NaCl-type ThP(100) with an orthorhombic Pt3Ge2(001) overlayer by ML-r2SCAN+rVV10 (remark: this method failed a lab check) => work of separation 2.02 J/m²
P63mc BeO(11-20) on Fm-3m Au(111), fit 3 by ML-r2SCAN+rVV10 (remark: this method failed a lab check) => work of separation 0.61 J/m²
cubic FeSi(100) with a B3 AlSb(110) overlayer by ML-r2SCAN+rVV10 (remark: this method failed a lab check) => work of separation 2.01 J/m²
monoclinic Ba2In2O5(100) with an orthorhombic Ag3Sn(100) overlayer by ML-r2SCAN+rVV10 (remark: this method failed a lab check) => work of separation 1.23 J/m²